{"compound": "Ti8PN2", "space_group": "No. 12", "system": "(001)-oriented surface", "method": "an ML model of the study of adsorption in HSE06+D4 (starting from r2SCAN's structures)", "adsorption energy ΔE_H calculated with HSE06+D4 [eV]": -1.63}
{"compound": "cobalt", "space_group": "No. 225", "system": "(111)-oriented surface", "method": "an ML model of the study of adsorption in HSE06 (starting from r2SCAN+rVV10's structures)", "H adsorption energy (HSE06) [eV]": -0.60}
{"compound": "ZnTi4", "space_group": "No. 87", "system": "(100)-oriented surface", "method": "ML-RPBE", "E_ads(H) from RPBE [eV]": -0.87}
{"compound": "Pd2AgSb2", "space_group": "C2/m", "system": "(10-1) surface", "method": "ML-RPBE", "E_ads(H) from RPBE [eV]": 0.32}
{"compound": "TaLiB3", "space_group": "No. 166", "system": "(10-14)-oriented surface", "method": "ML-RPBE", "E_ads(N) from RPBE [eV]": -1.27}
{"compound": "Ag5Fe2", "space_group": "No. 12", "system": "(20-3)-oriented surface", "method": "ML-BEEF-vdW, on RPBE's structures", "adsorption energy ΔE_H calculated with the BEEF-vdW functional [eV]": -0.11}
{"compound": "CoMn4SiB2", "space_group": "No. 140", "system": "(112)-oriented surface", "method": "ML-RPBE", "E_ads(C) from RPBE [eV]": 1.71}
{"compound": "TaTi3C4", "space_group": "No. 65", "system": "(201)-oriented surface", "method": "ML-r2SCAN", "ΔE_F* (r2SCAN) [eV]": -0.71}
{"compound": "Nb3Sb2", "space_group": "No. 139", "system": "(001)-oriented surface", "method": "an ML model of the study of adsorption in HSE06+D4 (starting from r2SCAN's structures)", "ΔE_ads(OH) at the HSE06-D4 level [eV]": 0.66}
{"compound": "titanium monosilicide", "space_group": "No. 62", "system": "(101)-oriented surface", "method": "ML-RPBE", "E_ads(C) from RPBE [eV]": 2.10}
{"compound": "Ni4TaGe", "space_group": "No. 216", "system": "(110)-oriented surface", "method": "ML-r2SCAN", "adsorption energy of CO calculated with the r²SCAN functional [eV]": -1.97}
{"compound": "half-Heusler RuTaSb", "system": "(110)-oriented surface", "method": "ML-r2SCAN", "ΔE_H* (r2SCAN) [eV]": -0.79}